Properties predicted by machine learning for real and hypothetical materials (not simulated directly).

| crystal | symmetry | method | ρ0λ product [×10⁻¹⁶ Ω m²] |
|---|---|---|---|
| Zr4V2AgPd8Pt | P4mm, #99 | ML-r2SCAN | 26.7 |
| Sr5Pt2Ag | I4/mcm, #140 | ML-r2SCAN | 33.6 |
| Ti3SnC4 | Pm-3m, #221 | ML-r2SCAN | 21.2 |
| Mg5Ga2Sb | I4/mcm, #140 | ML-r2SCAN | 20.4 |
| Ba2SnAl4Cu3 | P-4m2 | ML-r2SCAN | 17.2 |
| Zr6CrCo5Si4C5 | P4/mmm, #123 | ML-r2SCAN | 31.3 |
| HfPa2Fe9 | R-3m, #166 | ML-r2SCAN | 18.2 |
| Zr2V3Fe16Au | P4/nmm | ML-r2SCAN | 17.6 |